These calculated values have been blurred a little, so none is exact

{"compound": "wurtzite AlN", "system": "substitutional Zr on the Al site as a nearest neighbour of one Mg atom in place of a host Al atom", "method": "approximate HSE06", "charge-conserving binding energy for Mg_Al(-1) + Zr_Al(0) → Mg_Al–Zr_Al(-1) [eV]": 0.11}
{"compound": "corundum (Al2O3)", "system": "C_Al-Ga_Al pair", "method": "approximate HSE06", "remark": "C_Al–Ga_Al(-5) can rearrange into a lower defect; C_Al–Ga_Al(-5) has rearranged away from the named sites; the host may rearrange around C_Al–Ga_Al(-5); some electrons of C_Al–Ga_Al(-5) may be the host's own; C_Al–Ga_Al(-5) may not be converged; the host may rearrange around C_Al(-3); some electrons of Ga_Al(-2) may be the host's own", "binding energy (positive if they attract) (C_Al(-3) + Ga_Al(-2) → C_Al–Ga_Al(-5)) [eV]": 1.53}
{"compound": "β-Ga2O3", "system": "nearest-neighbour configuration of the In_Ga substitutional defect and N occupying one O site", "method": "approximate HSE06", "binding energy (positive if they attract) (In_Ga(0) + N_O(+1) → In_Ga–N_O(+1)) [eV]": -0.41}
{"compound": "baddeleyite-type HfO2", "system": "one C atom in place of a host O atom paired with a single Ti atom replacing Hf at nearest-neighbour distance", "method": "approximate HSE06", "neutral-state association energy [eV]": 1.32}
{"compound": "silicon", "system": "complex of B on the Si site and a missing Si atom", "method": "approximate HSE06", "energy released by the reaction B_Si(-1) + v_Si(0) → B_Si–v_Si(-1) [eV]": 0.31}
{"compound": "wurtzite GaN", "system": "first-neighbour pair formed by Mn on the Ga sublattice and the C_N substitutional defect", "method": "approximate HSE06", "defect-pair binding energy for C_N(-1) + Mn_Ga(-1) → C_N–Mn_Ga(-2) [eV]": -0.72}
{"compound": "c-In2O3", "system": "Ga_In-V_In complex", "method": "approximate HSE06", "binding energy of the 0 complex [eV]": -0.1}
{"compound": "germanium", "system": "nearest-neighbor pair of a fluorine interstitial and sulfur at a germanium site", "method": "approximate HSE06", "equilibrium binding energy at mid-gap [eV]": 1.39}